Note: every value here is a machine-learned estimate of the named method's result; none was calculated or measured. Some random noise has been added.

What does estimated HSE06 give for the neutral-pair binding energy of one Cu atom in an interstitial position and the Cr-on-Cu substitution side by side in Cu2O? about 1.0 eV.
For Ru at an interstitial site at the buried interface of Cd-covered Ge(001) (remark: an idealized interface), the solute segregation energy (energy with the dopant at its preferred interface site less that with it in the semiconductor) expected from estimated r2SCAN is -1.88 eV.
Our estimated r2SCAN+rVV10 estimate of the relaxed work of separation (cost per unit area of detaching the film, with the impurity on the more favourable face) for Mg(0001) on B-ended aluminium diboride-type MgB2(0001) with P at a dose of 7.0e14 cm^-2 between them (remark: this method has passed no lab check, and failed one on pairs that react) is 1.9 J/m2.
According to estimated r2SCAN+rVV10, the work of separation after relaxation for Na(110) on Si-ended FeSi-type CoSi(111) with H at 1.40 monolayer coverage where the two meet (remark: this method has passed no lab check, and failed one on pairs that react) equals about 1.3 J/m².
Estimated HSE06 | the Cu_W substitutional defect with a vacancy left by a missing W atom as its nearest neighbour in bulk 2H-WS2 | binding energy (drop in energy from two distant neutral defects to one neutral pair) | about 0.08 eV
For AlF3(01-12) (rhombohedral trifluoride structure) coated with W(110), with H at 11.1 atoms per nm² at the boundary (remark: not checked against measurements), estimated r2SCAN gives the relaxed separation energy per unit area as 0.3 J/m2.
Estimated HSE06 pair binding energy (energy of the isolated neutral defects minus that of the neutral pair) for an interstitial Ni atom as a nearest neighbour of a single W interstitial in SnO2: 0.47 eV.
Within the estimated HSE06 approximation, the neutral binding energy (referenced to the two isolated neutral defects, positive if pairing is favoured) for Zn at an interstitial site directly beside one La atom in place of a host Mg atom in rock-salt MgO takes the value 2.1 eV.
Note that the estimated r2SCAN+rVV10 film-substrate work of separation (including relaxation, with the impurity remaining on the surface where it is more stable) for the Ag(111)/Ta-ended tungsten carbide-type TaN(10-11) junction incorporating F at a coverage of 0.12 ML (remark: this method has passed no lab check, and failed one on pairs that react) is 2.4 J/m2.
